Surrogate-model predictions

surrogate hybrid DFT (HSE06) gives Ca on Al's site next to I on N's site in wurtzite AlN (P63mc) an Eb (Fermi level at the conduction band minimum, energy released on pairing) of 0.51 eV.
ML-predicted hybrid DFT (HSE06) gives a La–vacancy defect pair (La_Ga–V_Ga) in monoclinic Ga2O3 an Eb ((La_Ga–V_Ga) (q = 0) formed from La_Ga (q = 0) + V_Ga (q = 0), energy released on pairing) of 1.34 eV.
ML-predicted hybrid DFT (HSE06) gives a Sb–N defect pair (Sb_Mo–N_i) in 2H-MoS2 (P6_3/mmc) an Eb ((Sb_Mo–N_i) (q = -1) formed from Sb_Mo (q = -1) + N_i (q = 0), energy released on pairing) of 0.15 eV.
ML-predicted hybrid DFT (HSE06) gives a Se–vacancy defect pair (Se_O–V_O) in wurtzite ZnO (P6_3mc) an Eb ((Se_O–V_O) (q = +2) formed from Se_O (q = 0) + V_O (q = +2), energy released on pairing) of 0.29 eV.
estimated hybrid DFT (HSE06) predicts that interstitial C next to interstitial N in cubic Y2O3 (Ia-3) has an Eb ((C_i–N_i) (q = -2) formed from C_i (q = -1) + N_i (q = -1), energy released on pairing) of 1.03 eV.
ML-predicted hybrid DFT (HSE06) gives a Re–H defect pair (Re_Hf–H_i) in monoclinic HfO2 an Eb (neutral defects, energy released on pairing) of 1.87 eV.
surrogate hybrid DFT (HSE06) predicts that an Ag–Al defect pair (Ag_Ge–Al_Ge) in rutile GeO2 (P4_2/mnm) has an Eb (neutral defects, energy released on pairing) of 0.91 eV.
ML-predicted hybrid DFT (HSE06) predicts that a Cl–Mn defect pair (Cl_O–Mn_i) in monoclinic ZrO2 has an Eb ((Cl_O–Mn_i) (q = +1) formed from Cl_O (q = +1) + Mn_i (q = 0), energy released on pairing) of 0.16 eV.
ML-hybrid DFT (HSE06) predicts that a Hf–Na defect pair (Hf_Al–Na_i) in theta-Al2O3 has an Eb ((Hf_Al–Na_i) (q = +2) formed from Hf_Al (q = +1) + Na_i (q = +1), energy released on pairing) of -0.41 eV.
ML-hybrid DFT (HSE06) predicts that an Al–La defect pair (Al_Ga–La_Ga) in wurtzite GaN (P6_3mc) has an Eb (neutral defects, energy released on pairing) of 0.07 eV.
surrogate hybrid DFT (HSE06) gives a Mn–O defect pair (Mn_i–O_i) in diamond cubic Si (Fd-3m) an Eb (Fermi level in the middle of the gap, energy released on pairing) of 0.83 eV.
estimated hybrid DFT (HSE06) gives Lu on B's site next to interstitial Li in h-BN (P63/mmc) an Eb (neutral defects, energy released on pairing) of 2.12 eV.
surrogate hybrid DFT (HSE06) gives a C–F defect pair (C_O–F_O) in hafnon (HfSiO4) an Eb ((C_O–F_O) (q = +3) formed from C_O (q = +2) + F_O (q = +1), energy released on pairing) of -0.22 eV.
ML-predicted hybrid DFT (HSE06) predicts that a Ca–Sn defect pair (Ca_Ga–Sn_In) in monoclinic InGaZnO4 (P2/m) (ordered alloy) has an Eb ((Ca_Ga–Sn_In) (q = +1) formed from Ca_Ga (q = 0) + Sn_In (q = +1), energy released on pairing) of 0.11 eV.
surrogate hybrid DFT (HSE06) gives a Cd–Nb defect pair (Cd_Sn–Nb_Sn) in rutile SnO2 (P4_2/mnm) an Eb ((Cd_Sn–Nb_Sn) (q = -1) formed from Cd_Sn (q = -2) + Nb_Sn (q = +1), energy released on pairing) of 1.4 eV.
ML-hybrid DFT (HSE06) gives a C–Cu defect pair (C_O–Cu_Sr) in antiferrodistortive SrTiO3 an Eb (neutral defects, energy released on pairing) of 2.62 eV.
ML-predicted hybrid DFT (HSE06) predicts that a Ge–C defect pair (Ge_Si–C_i) in alpha-quartz SiO2 (P3_221) has an Eb ((Ge_Si–C_i) (q = +2) formed from Ge_Si (q = 0) + C_i (q = +2), energy released on pairing) of 0.41 eV.
estimated hybrid DFT (HSE06) gives a Sr–N defect pair (Sr_Al–N_i) in cubic AlAs an Eb (Fermi level in the middle of the gap, energy released on pairing) of 0.21 eV.
ML-predicted hybrid DFT (HSE06) predicts that a vacancy of Be next to interstitial Ni in wurtzite BeO (P63mc) has an Eb ((V_Be–Ni_i) (q = -4) formed from V_Be (q = -2) + Ni_i (q = -2), energy released on pairing) of -0.91 eV.
ML-hybrid DFT (HSE06) predicts that an As–Ni defect pair (As_O–Ni_Ti) in anatase TiO2 (I4_1/amd) has an Eb ((As_O–Ni_Ti) (q = +3) formed from As_O (q = +5) + Ni_Ti (q = -2), energy released on pairing) of 2.21 eV.
ML-estimated hybrid DFT (HSE06) gives a Te–W defect pair (Te_S–W_Zn) in zinc blende ZnS (F-43m) an Eb ((Te_S–W_Zn) (q = -2) formed from Te_S (q = 0) + W_Zn (q = -2), energy released on pairing) of 0.42 eV.
ML-predicted hybrid DFT (HSE06) predicts that an In–O defect pair (In_C–O_C) in 4H-SiC (P6_3mc) has an Eb (Fermi level at the valence band maximum, energy released on pairing) of -0.31 eV.
surrogate hybrid DFT (HSE06) gives a B–Be defect pair (B_In–Be_In) in cubic In2O3 an Eb ((B_In–Be_In) (q = +1) formed from B_In (q = 0) + Be_In (q = +1), energy released on pairing) of 0.66 eV.
ML-estimated hybrid DFT (HSE06) gives As on Ga's site next to Be on Ga's site in zinc-blende GaAs (F-43m) an Eb (Fermi level at the conduction band minimum, energy released on pairing) of 0.07 eV.
ML-estimated hybrid DFT (HSE06) gives a Ga–O defect pair (Ga_Si–O_N) in sinoite (Si2N2O) an Eb (Fermi level at the valence band maximum, energy released on pairing) of 0.77 eV.
estimated hybrid DFT (HSE06) gives a N–Zr defect pair (N_O–Zr_La) in rhombohedral LaAlO3 an Eb ((N_O–Zr_La) (q = -1) formed from N_O (q = -1) + Zr_La (q = 0), energy released on pairing) of 0.29 eV.
estimated hybrid DFT (HSE06) predicts that a Li–Si defect pair (Li_B–Si_As) in cubic BAs (F-43m) has an Eb ((Li_B–Si_As) (q = 0) formed from Li_B (q = 0) + Si_As (q = -1) + h⁺, energy released on pairing) of 0.8 eV.
surrogate hybrid DFT (HSE06) gives Sc on Zr's site next to a vacancy of Hf in HfZrO4 (Pc) (an ordered alloy) an Eb ((Sc_Zr–V_Hf) (q = -5) formed from Sc_Zr (q = -1) + V_Hf (q = -4), energy released on pairing) of -0.49 eV.
ML-hybrid DFT (HSE06) predicts that a Be–Sc defect pair (Be_Mg–Sc_Mg) in cubic MgO (Fm-3m) has an Eb ((Be_Mg–Sc_Mg) (q = +2) formed from Be_Mg (q = +1) + Sc_Mg (q = +1), energy released on pairing) of -0.16 eV.
ML-estimated hybrid DFT (HSE06) predicts that a Nb–H defect pair (Nb_Ge–H_i) in diamond-cubic Ge (Fd-3m) has an Eb (Fermi level in the middle of the gap, energy released on pairing) of 1.08 eV.
surrogate hybrid DFT (HSE06) gives a C–H defect pair (C_W–H_i) in 2H-WSe2 an Eb ((C_W–H_i) (q = -1) formed from C_W (q = -2) + H_i (q = +1), energy released on pairing) of 2.14 eV.
ML-predicted hybrid DFT (HSE06) predicts that a Ga–Fe defect pair (Ga_Ge–Fe_i) in zinc blende Si0.5Ge0.5 (F-43m) (ordered alloy) has an Eb ((Ga_Ge–Fe_i) (q = +1) formed from Ga_Ge (q = -1) + Fe_i (q = +1) + h⁺, energy released on pairing) of 0.57 eV.